ML estimates for materials that may not exist (not first-principles results).

ML-r²SCAN gives ZrPdBi (space group I4/mmm) an interband ε2 (1.25 eV) of 23.4.
ML-r²SCAN gives intermetallic YPdZn₄ (space group F4̄3m) an interband ε2 (1.25 eV) of 25.7.